Cr2(PO4)I in P21/c by ML-r2SCAN+U → mean phonon frequency 401 1/cm
Na2 O6 Th1 W1 in Fddd, #70, absolute temperature 300 K by ML-r²SCAN → percentage contribution of four-phonon processes to the scattering of heat-carrying phonons 13.9
F11 Mn2 Sr2 Tl1 in I4/mmm, #139 by ML-r2SCAN shifted to the HSE06 gap → direct absorption onset at α = 1 μm⁻¹ 3.68 eV
Cl24 Cu1 In6 Sb7 Se8 in P-1, #2 by ML-r2SCAN + SOC → spin-splitting parameter α of the valence band 0.0000 eV Å
PtIn$_{2}$(110) on a SrS(100) substrate by ML-r2SCAN+rVV10 with HSE06 band edges (remark: this method failed a lab check) → Schottky barrier to the valence band 2.29 eV
F3 In1 in Pnma, #62 by ML-r2SCAN + SOC → conduction-band spin splitting 0.0 meV
B2 O10 Rb2 Si3 in Fdd2, #43 by ML-r²SCAN → electron effective mass along c 0.50 m_e
Ho3 K1 S8 Y2 in Cm, #8 by ML-r²SCAN → ionic dielectric constant 8.5
Ti4W6O25 in Cmmm by ML-r2SCAN+U → total density of states (TDOS) at E$_{F}$ 0.113 per eV per atom
Co1 F4 Sn1 in C2/c, #15 by ML-r²SCAN → magnetic moment per atom 0.001 μB/atom
Al4 Au2 Mg1 Mn1 in P4/nmm, #129 by ML-r²SCAN → absorptive part of the interband relative permittivity at 1.5 eV 22.6
Cs2Mg3SnP4 in Cm by ML-r²SCAN → max. longitudinal piezo voltage constant g 30 mV m/N